Estimates from a network trained on simulations for possibly hypothetical materials (not first-principles results):

Crystal	Symmetry	Case	Method	Remark	Result
melt-quenched amorphous Si–Zr–O (24 at.% Si, 9.3 at.% Zr and 66.7 at.% O)	-	-	ML-r2SCAN	a learned potential made the glass	zero-frequency dielectric constant 6.49
Sc6Ta4B6Os15Ru3	#127	-	ML-r2SCAN	-	bulk modulus 282 GPa
titanium tantalum aluminum carbide (TiTa2AlC2)	#194	(10-10) slab	ML-r2SCAN	-	surface energy σ 2.27 J/m2
quartz-structured GeO2(0001)/V(110) interface	-	-	ML-r2SCAN+rVV10 with HSE06 band edges	-	ΦBn 0.80 eV
Fm-3m Cu(110) on Pnma Cs2S(101)	-	-	ML-r2SCAN+rVV10 with HSE06 band edges	this method failed a lab check	ΦBn 1.25 eV
Na4TiN5	Immm	-	ML-PBEsol	-	bulk modulus 50.7 GPa
Al0.5625Ga0.4375P/AlP on GaAs(001)	-	-	ML-HSE06 + SOC	this method failed a lab check	barrier height for holes going from Al0.5625Ga0.4375P to AlP 0.27 eV
Fr2LiPO4	Cmc21	at 300 K	ML-r2SCAN	-	isotopically pure lattice thermal conductivity 0.94 W m⁻¹ K⁻¹
melt-quenched amorphous Si–Al–Hf–O–N (17.2 at.% Si, 14.6 at.% Al, 6.5 at.% Hf, 46.3 at.% O and 15.4 at.% N)	-	-	ML-r2SCAN with HSE06's shift	a learned potential made the glass; this method failed a lab check	estimated Tauc bandgap Eg 4.75 eV
intermetallic LaMg2Ni	#63	(110) slab	ML-RPBE	-	RPBE adsorption energy of S -2.74 eV
Zr-terminated SrZrO3(101)/Sn(100) interface	-	-	ML-r2SCAN+rVV10	this method failed a lab check	separation work 0.70 J/m2
ZnS/ZnSe0.75S0.25, strained to Si0.65625Ge0.34375 (001)	-	-	ML-HSE06 + SOC	this method failed a lab check	barrier height for electrons going from ZnS to ZnS0.25Se0.75 -0.12 eV